Surrogate-model predictions

[ML-HSE06] monoclinic HfO2, complex of the K_Hf substitutional defect and the H interstitial at nearest-neighbour separation (remark: shallow levels aren't counted): +2/+1 level relative to the VBM = 0.67 eV
[ML-predicted HSE06] 3C-SiC, S_C-Y_C complex (remark: shallow levels aren't counted): +3/+2 ionization level above the VBM = 0.61 eV